Neural-network predictions (not first-principles results).

| compound | symmetry | method | elastic modulus (E) [GPa] |
|---|---|---|---|
| BaCu6Sn2 | P4/mmm | ML-r2SCAN meta-GGA | 76 |
| CaGa2 | P4/mmm | ML-r2SCAN+rVV10 | 95 |
| HfAl5Ga4 | P4/mmm | ML-r2SCAN meta-GGA | 63 |
| ScCuAl | Cm | ML-r2SCAN meta-GGA | 141 |
| LaNdCo4B4 | F222 | ML-r2SCAN meta-GGA | 200 |
| MnAlCuGa | F-43m | ML-r2SCAN meta-GGA | 122 |
| Ba5Pt2Ga2O5 | I4/mmm | ML-r2SCAN meta-GGA | 96 |
| La3Er3H4 | Cmce | ML-r2SCAN meta-GGA | 60 |